Estimates, from a fitted model

Columns: ML-estimated Debye temperature Θ_D [K]; ML-estimated melting temperature [K]; ML-estimated heat of formation [eV/atom]
AgNd2RbSe4 (space group Cmcm), 201 1400 -1.68
LaCo0.03Cu2.97Ru4O12, 478 1500 -1.39
LuZr3B2, 345 1900 -0.57
B2Pt2Sc, 261 1800 -0.71
Au0.15Pt0.85Te2, 198 1200 -0.27
Tl2HgGeSe2S2 (space group P3221), 141 790 -0.36
Au2Lu, 219 1900 -0.82
Fe1.13Co0.87, 470 1700 -0.11
Li0.88Nb3O1.28N2.72, 454 2100 -1.59